Estimates, from a fitted model

ML-estimated shear modulus [gigapascals]:
Ho₂Pt | 26.4
Li₂Hf₂Ge₃ | 61
CaCo1.085Ni0.785As1.97Sb0.03 | 40.2
CrSbF₆ | 20.6
Nb₁.₇P₀.₃O₅ (space group #59) | 62
Sc₂BaAl₂O₇ (space group #139) | 86
Zn2Sb2CO9 | 42.6
V2S5 | 24.9